Compound, Space group, Method, Result
MgZrPtAu(110), #216, ML-DFT (r2SCAN), work function Φ 3.99 eV
Bi2Pt3Si5, #72, ML-DFT (r2SCAN), room-temperature resistivity 49 micro-ohm cm